These calculated values have been blurred a little, so none is exact

Formula, Symmetry, System, Functional, Remark, Result
4H-SiC, P63mc, N on C's site next to a vacancy of C, approximate HSE06 hybrid DFT, -, Eb for (N_C-v_C)••• formed from N_C• + v_C•• (isolated defects minus complex) -0.93 eV
HfZrO4 (HZO), #7, "F_O-La_Hf associate, chemically ordered alloy", approximate HSE06 hybrid DFT, the host may rearrange around F_O–La_Hf(+2); the host may rearrange around La_Hf(+2), Eb for Fermi level at the host's own trapped hole's level (isolated defects minus complex) -0.09 eV
germanium-I, -, In_Ge-O_i associate, approximate HSE06 hybrid DFT, -, Eb for Fermi energy at mid-gap (isolated defects minus complex) -0.23 eV
wurtzite GaN, P63mc, Sn on Ga's site next to interstitial N, approximate HSE06 hybrid DFT, -, Eb for Fermi energy at the valence band edge (isolated defects minus complex) -1.31 eV
m-zirconia, -, Cl_O-Nb_Zr associate, approximate HSE06 hybrid DFT, -, Eb for neutral defects (isolated defects minus complex) 0.66 eV
alpha-SnO, P4/nmm, Ga on Sn's site next to interstitial H, approximate HSE06 hybrid DFT, -, Eb for neutral defects (isolated defects minus complex) 2.02 eV
theta-Al2O3, C2/m, Hf on Al's site next to Si on Al's site, approximate HSE06 hybrid DFT, -, Eb for Fermi energy at the valence band edge (isolated defects minus complex) -0.36 eV
monoclinic HfO2, P21/c, C on O's site next to Nb on Hf's site, approximate HSE06 hybrid DFT, -, Eb for (C_O-Nb_Hf)′′ formed from C_O′′ + Nb_Hf× (isolated defects minus complex) 0.53 eV
zircon-type hafnium silicate, -, Ti_Hf-v_Hf associate, approximate HSE06 hybrid DFT, Ti_Hf–v_Hf(-5) may not be converged; v_Hf(-4) may not be converged, Eb for Fermi energy at the conduction band edge (isolated defects minus complex) -1.81 eV
rhombohedral lanthanum aluminate, #167, Sr_La-v_O associate, approximate HSE06 hybrid DFT, -, Eb for Fermi energy at the conduction band edge (isolated defects minus complex) -0.05 eV
beta-Si3N4, P63/m, Si on N's site next to Ti on Si's site, approximate HSE06 hybrid DFT, -, Eb for (Si_N-Ti_Si)• formed from Si_N• + Ti_Si× (isolated defects minus complex) 0.62 eV
diamond cubic silicon, #227, Al_Si-N_Si associate, approximate HSE06 hybrid DFT, -, Eb for (Al_Si-N_Si)× formed from Al_Si′ + N_Si• (isolated defects minus complex) 1.18 eV
cubic scandium oxide, #206, Mg_Sc-N_O associate, approximate HSE06 hybrid DFT, -, Eb for (Mg_Sc-N_O)× formed from Mg_Sc′ + N_O• (isolated defects minus complex) 0.39 eV
α-quartz silica, -, As_Si-Ge_Si associate, approximate HSE06 hybrid DFT, -, Eb for (As_Si-Ge_Si)• formed from As_Si• + Ge_Si× (isolated defects minus complex) -0.18 eV
c-boron nitride, -, Be_B-v_N associate, approximate HSE06 hybrid DFT, Be_B–v_N(-2) has rearranged away from the named sites; v_N can rearrange into a lower defect, Eb for (Be_B-v_N)′′ formed from Be_B′ + v_N′ (isolated defects minus complex) 0.61 eV
2H-MoS2, P63/mmc, P on S's site next to Se on S's site, approximate HSE06 hybrid DFT, P_S–Se_S(-1) has its parts in two layers, Eb for Fermi energy at the conduction band edge (isolated defects minus complex) -0.21 eV
zinc-blende gallium arsenide, #216, Si_As-H_i associate, approximate HSE06 hybrid DFT, -, Eb for Fermi energy at the conduction band edge (isolated defects minus complex) 0.45 eV
tungstenite (tungsten disulfide), #194, Cl_S-O_S associate, approximate HSE06 hybrid DFT, -, Eb for (Cl_S-O_S)× formed from Cl_S× + O_S× (isolated defects minus complex) 0.08 eV
monoclinic gallium oxide, -, Fe_Ga-N_O associate, approximate HSE06 hybrid DFT, -, Eb for (Fe_Ga-N_O)• formed from Fe_Ga× + N_O• (isolated defects minus complex) 0.05 eV
wurtzite AlN, P63mc, S on N's site next to a vacancy of Al, approximate HSE06 hybrid DFT, S_N–v_Al can rearrange into a lower defect; v_Al can rearrange into a lower defect, Eb for Fermi energy at the valence band edge (isolated defects minus complex) 1.34 eV
InGaZnO4, P2/m, "Hf on In's site next to a vacancy of O, an ordered alloy", approximate HSE06 hybrid DFT, -, Eb for (Hf_In-v_O)• formed from Hf_In• + v_O× (isolated defects minus complex) -0.47 eV
quartz-type germanium dioxide, -, Al_Ge-Al_Ge associate, approximate HSE06 hybrid DFT, the host may rearrange around Al_Ge–Al_Ge(0), Eb for neutral defects (isolated defects minus complex) 0.7 eV
hexagonal lanthanum oxide, -, Ge_La-v_O associate, approximate HSE06 hybrid DFT, -, Eb for (Ge_La-v_O)′′′ formed from Ge_La′′′ + v_O× (isolated defects minus complex) 1.49 eV
MgO (magnesium oxide), #225, B_Mg-F_O associate, approximate HSE06 hybrid DFT, B_Mg–F_O can rearrange into a lower defect, Eb for (B_Mg-F_O)× formed from B_Mg′ + F_O• (isolated defects minus complex) 1.32 eV